Estimates, from a fitted model

For each compound: ML-estimated linear thermal expansion coefficient [10⁻⁶/K]; ML-estimated volume modulus [GPa]; ML-estimated Debye temperature [K]
Gd2SiO5: 7.6, 120, 408
hafnium pyroarsenate: 1.3, 75, 398
Br3Pd: 29.0, 17, 139
ZrFe2O5: 9.0, 180, 551
NaRu2BiO6: 10.1, 160, 396
BaK2O7P2: 24.3, 42, 336
Tm2ZrW2O11: 6.9, 150, 390
W0.97Ti0.03Pt0.98: 6.5, 320, 366
Gd0.6Y0.4AlO3: 8.8, 190, 626
Cd0.92Zn0.08Se: 4.4, 54, 188
Rb6Li3Zn6BrO10: 19.5, 49, 284
cubic Cu0.78Fe0.22 [Fm-3m, No. 225]: 16.3, 140, 330
Cr1.35Ga0.65O3: 7.2, 220, 632
Ga1.917Al0.06Fe0.028Si0.995O5: 6.1, 160, 597